Provenance: each value below was estimated by a machine-learned model emulating the named method, and none was calculated or measured. Some random noise has been added.

Within the ML-predicted HSE06 approximation, the neutral complex binding energy for the nearest-neighbour configuration of the Ru-on-Al substitution and a vacancy on the Al sublattice in zinc-blende AlAs takes the value about 0.7 eV.
When Li at an interstitial site at the interface of Si(110) with an overlayer of Mo3Ge (remark: an idealized interface) is treated with ML-predicted r2SCAN, the interfacial segregation energy (energy at the preferred interface site, taking the semiconductor interior as zero) is -0.94 eV.
Applied to N substituting for Si at the plane of contact between V3Ge (relaxed from COD 1538974) and Si(111) (remark: an idealized interface), ML-predicted r2SCAN gives the interface segregation energy (lowest-energy interface site minus semiconductor bulk site) as about -3.48 eV.
Based on ML-predicted r2SCAN, the interface segregation energy (lowest-energy interface site minus semiconductor bulk site) for the S-on-Ge substitution at the boundary between Ge(001) and a film of YSi (CrB type) (remark: an idealized interface) is estimated at -3.50 eV.
In ML-predicted HSE06, the pair binding energy associated with a single H interstitial directly beside one W atom in an interstitial position in bulk hexagonal BN (remark: all defects neutral) is 2.8 eV.
When interstitial Cr sitting between the CoSi2 film and the Si(110) surface (remark: an idealized interface) is treated with ML-predicted r2SCAN, the bulk-to-interface transfer energy (dopant energy at the best interface site minus that in the semiconductor) is -3.0 eV.
ML-predicted HSE06 predicts the association energy (energy released on pairing, with all species neutral) for the nearest-neighbour pair of the Co interstitial and the Zr interstitial in silicon to be 1.57 eV.
ML-predicted r2SCAN+rVV10 | the Ag(111)/corundum-type Al2O3(0001) stack with 2.2e14 atoms/cm² of C between the layers (remark: this method failed a lab check: a work of adhesion's change between two substrates) | relaxed separation work | 0.9 J/m2
The ML-predicted HSE06 value of the pair dissociation energy (energy needed to split the neutral pair into isolated neutral defects) for a pair of adjacent defects in ZnTe comprising N occupying one Te site and Cl on the Te sublattice is 2.13 eV.
With the ML-predicted HSE06 functional, the pair binding energy (energy of the isolated neutral defects minus that of the neutral pair) for the 1NN complex of Zn at an interstitial site with an extra Li atom between lattice sites in CdTe works out to about 0.8 eV.
According to ML-predicted r2SCAN, the segregation energy (best interface site versus semiconductor bulk, negative values favour pile-up) for the Si-on-Ge substitution at the boundary between Ge(001) and a film of Ni2Si (Co2Si type) (remark: an idealized interface) equals -0.08 eV.
The ML-predicted HSE06 binding energy (neutral pair relative to its separate neutral parts, positive if bound) for Ag on the Ge sublattice and substitutional Re on the Si site side by side in SiGe, ordered as zinc blende (the real alloy is random) is 1.0 eV.
System: an extra Ta atom on the monolayer next to Ba on the W sublattice in monolayer WS2; functional: ML-predicted HSE06; pair binding energy (neutral charge states, negative if unbound): 7.7 eV.
